Surrogate-model predictions

- Ni (110) [Fm-3m] on an As2Te3 (100) [C2/m] substrate: estimated r2SCAN+rVV10 (remark: this method failed a lab check: work of separation) interfacial work of separation 2.5 J m-2
- CuAlO2 (01-12) [R-3m] on a Co3O4 (100) [Fd-3m] substrate: estimated r2SCAN+rVV10 interfacial work of separation 1.76 J m-2
- SrPd5 (10-10) [P6/mmm] on an InGaN2 (100) [Pmc2_1] [wurtzite (11-20)] substrate: estimated r2SCAN+rVV10 (remark: this method failed a lab check: work of separation) interfacial work of separation 2.34 J m-2
- Sc(0001) on Sr-ended SrHfO3(010) (orthorhombic perovskite structure): estimated r2SCAN+rVV10 (remark: this method failed a lab check: a work of adhesion's change between two substrates) interfacial work of separation 1.44 J m-2